A fitted model's guesses (not first-principles results)

Compound  Theory  Remark  Mass per unit volume [g/cm3]
a-In0.65Si0.3Ge0.05O1.68  ML-r2SCAN+rVV10  a learned potential made the glass  5.41
a-Hf0.83La0.12Si0.05O1.94  ML-r2SCAN+rVV10  a learned potential made the glass  8.71
a-Te0.77In0.14Ga0.09  ML-r2SCAN+rVV10  a learned potential made the glass  5.66
amorphous hafnium lanthanum oxynitride (Hf0.59La0.41O0.718N0.718)  ML-r2SCAN+rVV10  a learned potential made the glass  8.18
amorphous Hf56Ta35Y9 oxide  ML-r2SCAN+rVV10  a learned potential made the glass  8.60
a-Ta0.76Ba0.24O2.14  ML-r2SCAN+rVV10  a learned potential made the glass  7.17
a-Ta0.7Mg0.3O2.05  ML-r2SCAN+rVV10  a learned potential made the glass  7.00
a-Se0.35Te0.29As0.28Sb0.08  ML-r2SCAN+rVV10  a learned potential made the glass  5.05
a-Ta0.58Nb0.3Bi0.12O2.38  ML-r2SCAN+rVV10  a learned potential made the glass  6.62
a-La0.48Al0.47Si0.05O1.52  ML-r2SCAN+rVV10  a learned potential made the glass  4.86
a-Se0.5Sb0.29Ga0.15As0.06  ML-r2SCAN+rVV10  a learned potential made the glass  5.15
amorphous Zn77Ge14W9 oxide  ML-r2SCAN+rVV10  a learned potential made the glass  5.66
a-Se0.85Sb0.1Ge0.05  ML-r2SCAN+rVV10  a learned potential made the glass  4.47
amorphous Ta42La33Hf25 oxide  ML-r2SCAN+rVV10  a learned potential made the glass  7.76
a-Si0.74Ge0.26Ox  ML-r2SCAN+rVV10  a learned potential made the glass  2.60
a-Zn0.64Al0.19Sn0.17O1.27  ML-r2SCAN+rVV10  a learned potential made the glass  5.36